Values estimated by a neural network.

Calculations on Tm_Ba in Ba3 S9 Sc4 (space group R-3m) with ML-HSE (remark: further charges may be stable; 4f levels left out) yield a (0/+1) thermodynamic transition level above the valence band edge of 2.25 eV. With ML-r2SCAN+rVV10, we obtain for Ag5 Cl14 In3 Rb6 (space group P3m1) a m_h of 1.33 m_0. With ML-r2SCAN+rVV10, we obtain for Br5 Mg1 Rb3 (space group P1) a m_h of 6.9 m_0. With ML-r²SCAN, we obtain for Dy3 Ni10 Rh6 Si2 (space group Pmma) a plasma frequency of 2.79 eV. With ML-r2SCAN+U, we obtain for F4 Tl1 V1 (space group C2/c) a m_h of 6.9 m_0. Calculations on a cubic KMgF3(100)/cubic GeTe(111) heterostructure with ML-r2SCAN+rVV10 with HSE06 band edges yield an E_v(KMgF3) - E_v(GeTe) of -4.95 eV. With ML-r²SCAN, we obtain for Hf3Zn3Al (space group Imm2) a room-temperature resistivity of 40.9 μΩ cm. Calculations on the (130) face of La1 Sc6 Se4 (space group Cmcm) with ML-r²SCAN yield a work function φ of 2.98 eV. With ML-r2SCAN+rVV10, we obtain for the monolayer GaTe/ZrSiTe interface a work of separation without relaxation of 0.24 J m-2. With an ML model of a dielectric-dependent hybrid + SOC, we obtain for the junction between K0.5Ag0.5NbO3 and Ba0.5Pb0.5Hf0.75Sn0.25O3, pseudomorphic on Ba0.5Pb0.5HfO3(001) (remark: this method failed a lab check) an E_c(Ba0.5Pb0.5Hf0.75Sn0.25O3) - E_c(K0.5Ag0.5NbO3) of 1.87 eV. With ML-r2SCAN+rVV10, we obtain for ordered BaSe0.25S0.75 (space group P4/mmm) (at 300 K) a lattice thermal conductivity without isotope scattering of 5.1 W/m·K. With ML-r2SCAN on a learned potential's paths, we obtain for Sr migration by the vacancy mechanism in Sr6TiO8 (space group Fm-3m) (charge: 2, path: the easiest) an E_m of 1.01 eV. With ML-r2SCAN+rVV10 with HSE06 band edges, we obtain for Fe_As in As1 Ca1 (space group P-62m) (in the growth that favours it most) (remark: further charges may be stable) a defect formation enthalpy with the Fermi energy at midgap of 2.03 eV. With ML-r2SCAN+rVV10, we obtain for LaCuInS3 (space group Cmcm) a rigidity modulus of 19.5 GPa. Calculations on a-Nb49La21Se27Te3 with ML-r²SCAN (remark: a learned potential made the glass) yield a static relative permittivity of 20.2. With ML-r²SCAN, we obtain for C3 Ge3 Mo2 Th2 Y9 (space group P1) a formation energy from the elements of -0.51 eV/atom. Calculations on Ca1 O7 Sn2 Ti1 (space group C2) with ML-r²SCAN yield an ε(0) of 23.1. With ML-r²SCAN, we obtain for Al1 Ba6 Mg2 Na18 (space group P3m1) a rigidity modulus of 4.28 GPa. Calculations on the wurtzite-type GaN(11−20)–Cd(0001) interface with ML-r2SCAN+rVV10 (remark: this method failed a lab check) yield an interfacial work of separation of 0.96 J m-2. Calculations on a neutral Pa vacancy in ZnPa2O6 (space group P-31m) (Pa-rich) with ML-r²SCAN yield a defect formation enthalpy ΔH_f of 15.30 eV. With ML-r2SCAN+rVV10, we obtain for the (100) face of Mo2 O7 Zr1 (space group Pnna) an E_surf of 1.02 J m-2. With ML-HSE06 + SOC, we obtain for the junction between InGaAs (In fraction 0.4375) and GeSn (Sn fraction 0.0625), pseudomorphic on InAs0.6875Sb0.3125(001) (remark: this method failed a lab check) an E_c(Ge0.9375Sn0.0625) - E_c(In0.4375Ga0.5625As) of -0.07 eV. With ML-r2SCAN+U, we obtain for Co1 Fr2 O3 (space group Cmce) a conduction-band effective mass of 23.8 m_0. Calculations on the junction between Ca0.5Pb0.5SnO3 and LaScO3, pseudomorphic on BiAl0.75Sc0.25O3(001) with an ML model of a dielectric-dependent hybrid + SOC (remark: this method failed a lab check) yield an E_c(LaScO3) - E_c(Ca0.5Pb0.5SnO3) of 1.81 eV.